Compound; Symmetry; Functional; Bulk modulus K [GPa]
trigonal Rh₂SeO₆; #150; ML-r²SCAN+U; 219
tetragonal In₂Rh₉Sc; #123; ML-r²SCAN; 209
orthorhombic HgPdCaNaAs₂; #51; ML-r²SCAN+rVV10; 58
monoclinic RhOF; #12; ML-r²SCAN; 66
tetragonal Sn₇In₂Tl₁₄Se₃₈; #140; ML-r²SCAN+rVV10; 29.8
ScGaO3; Pnma; ML-r²SCAN; 211
rhombohedral Cs₃Se₂; #166; ML-r²SCAN+rVV10; 14.6
Ce2Mn3Cu9P7; P-6; ML-r²SCAN; 116